Estimates for ideal, clean interfaces

[ML-r²SCAN+rVV10] tetragonal Cu2HgGeS4 (110)/monoclinic Ga2Se3 (010) stack: work of separation = 0.9 J/m²
[ML-r²SCAN+rVV10] CuAu(101) on AlPO4(10−12) (berlinite structure) (remark: this method failed a lab check: a work of adhesion's change between two substrates): work of separation = 0.6 J/m²